Estimates, from a fitted model

For each compound: ML-estimated electrical resistivity ρ [μΩ cm]; ML-estimated formation enthalpy [eV/atom]; ML-estimated coefficient of thermal conductivity [W/(m K)]; ML-estimated bulk modulus [GPa]; ML-estimated average atomic volume [Å³]
ScHf$_{2}$Fe$_{4}$ is 100 -0.28 11 144 15.26
YGe$_{2}$Pd$_{2}$ is 36 -0.83 24 122 17.95
RbEuFe$_{4}$P$_{4}$ is 120 -0.72 3.8 62 17.79
Co$_{8}$SiIr$_{2}$W is 90 -0.16 9 254 11.86
CrBiAsO is 290 -0.86 4.8 73 18.31
CoHf$_{2}$Ge is 90 -0.69 10 154 17.13
Ca0.77Sr0.23Co1.9As2 is 66 -0.63 14 64 17.15
Ni$_{5}$CaP$_{3}$ is 65 -0.76 11 153 13.01
BiSn is 35 -0.06 23 45.0 30.7
LaGe$_{3}$ is 46 -0.58 18 67 21.6
Ti0.2Sc0.8N is 33 -2.11 27 231 10.82
TmCoSn2 is 66 -0.48 13 95 20.6
CrNiGe is 300 -0.25 4.3 141 12.80
Co$_{2}$BaSi$_{9}$ is 76 -0.32 12 108 16.01
YbAu3.68Al8Si1.32 is 37 -0.41 22 110 17.59
ScZr6Sn6 is 90 -0.70 9 104 22.3